Estimates, from a fitted model

Columns: ML-estimated electrical resistivity [μΩ cm]; ML-estimated average atomic volume [Å³]
Eu2B3Rh: 210, 15.3
Ca3Sb (P63/mcm, no. 193): 79, 33
ZrNbInC: 40, 16.6
YbSbPt2: 61, 19.2
Ga0.4Al0.6 (Cmce, no. 64): 10, 18.0
Bi6PdO: 110, 27
Ti3Co5Sn2: 65, 13.9
ZrPRh: 240, 15.2